Estimates for ideal, clean interfaces

We ran surrogate r2SCAN+rVV10 on HfC(100) [Fm-3m] on top of ScSe(100) [Fm-3m] and found that its ideal work of separation (W_sep) is 1 J/m^2. When WSi2(110) [I4/mmm] on top of Ta5N6(0001) [P63/mcm] is calculated with surrogate r2SCAN+rVV10, the ideal work of separation (W_sep) is 2.9 J/m^2.